{"formula": "Al7O24ScY8", "sg": "#2", "xc": "ML-DFT (r2SCAN)", "effective mass of a hole (m*h) [m₀]": 2.6}